Sr2Rh [Fm-3m, No. 225] by ML-r²SCAN -> reflectivity at 450 nm 45 %
Ca2Ti4IrB4 [Fmmm, No. 69] by ML-r²SCAN -> reflectivity at 450 nm 42 %
Rh7In3 [C2/m, No. 12] by ML-r²SCAN -> reflectivity at 450 nm 61 %
Ca2Ag3W4Al [P-4m2, No. 115] by ML-r²SCAN -> reflectivity at 450 nm 52 %
Ga2Ag6Pt4Rh3Au27 [Pm, No. 6] by ML-r²SCAN -> reflectivity at 450 nm 54 %
IrCu3 [P63/mmc, No. 194] by ML-r²SCAN -> reflectivity at 450 nm 60 %
TaCo4Ir [R-3m, No. 166] by ML-r²SCAN -> reflectivity at 450 nm 56 %
SbNiRh2 [P4/mmm, No. 123] by ML-r²SCAN -> reflectivity at 450 nm 61 %
Ba2PdCuSn4 [Amm2, No. 38] by ML-r²SCAN -> reflectivity at 450 nm 43 %
Mn5Zn2Mo3Pt6N [I-4m2, No. 119] by ML-r²SCAN -> reflectivity at 450 nm 57 %
HfTa2Co9B10 [Immm, No. 71] by ML-r²SCAN -> reflectivity at 450 nm 49 %
Ba2LuMoO6 [Fm-3m, No. 225] by ML-r²SCAN -> reflectivity at 450 nm 15 %
Nb3GeP [Cmcm] by ML-r²SCAN -> reflectivity at 450 nm 49 %
Ti3S2 [R-3c, No. 167] by ML-r²SCAN -> reflectivity at 450 nm 50 %
Sr5Al9 [R-3m] by ML-r²SCAN -> reflectivity at 450 nm 58 %
Nb2Ru12P7 [P-6, No. 174] by ML-r²SCAN -> reflectivity at 450 nm 54 %
YPd7Ge2 [I4/mmm, No. 139] by ML-r²SCAN -> reflectivity at 450 nm 54 %
Y8Al24GaCo [Im-3m, No. 229] by ML-r²SCAN -> reflectivity at 450 nm 62 %
Ti2O2N [P-3m1, No. 164] by ML-r²SCAN -> reflectivity at 450 nm 22 %
ZrTi4Mn5 [P4/mmm] by ML-r²SCAN -> reflectivity at 450 nm 45 %
Y4AuBiSe2 [P2/m, No. 10] by ML-r²SCAN+rVV10 -> reflectivity at 450 nm 33 %
Ta9W12SnBi [P4mm, No. 99] by ML-r²SCAN -> reflectivity at 450 nm 50 %
SrScSn [P4/nmm, No. 129] by ML-r²SCAN -> reflectivity at 450 nm 43 %
Zn2SnSb3 [Cc, No. 9] by ML-r²SCAN+rVV10 -> reflectivity at 450 nm 36 %
Nb2ZnSi2 [C2/m] by ML-r²SCAN -> reflectivity at 450 nm 48 %
Ag4SiTe5 [I4, No. 79] by ML-r²SCAN+rVV10 -> reflectivity at 450 nm 40 %
Sr2Ti3Al7Zn12 [P4/mmm, No. 123] by ML-r²SCAN -> reflectivity at 450 nm 57 %
Ca8ZrGa2 [C2/m, No. 12] by ML-r²SCAN -> reflectivity at 450 nm 54 %
Nb3NiTi2Au3 [P-62m, No. 189] by ML-r²SCAN -> reflectivity at 450 nm 55 %
NbTi5Au2 [P-4m2] by ML-r²SCAN -> reflectivity at 450 nm 56 %
Ti5Cu4Ag [P4/mmm, No. 123] by ML-r²SCAN -> reflectivity at 450 nm 46 %
Rh3ZnGa2 [P4/mmm, No. 123] by ML-r²SCAN -> reflectivity at 450 nm 49 %